# A fitted model's guesses for known or invented materials

According to ML-r²SCAN with HSE06 band edges, a Si vacancy in Cr2MgSiSeS3 (Cm) (under the most favorable growth conditions for the defect) (remark: further charges may be stable) has a formation energy with Fermi level in mid gap of 1.85 eV.

According to ML-r²SCAN+rVV10 with HSE06 band edges, a S vacancy in zirconium trisulfide (Cmcm) (under the most favorable growth conditions for the defect) (remark: further charges may be stable) has a formation energy with Fermi level in mid gap of 0.29 eV.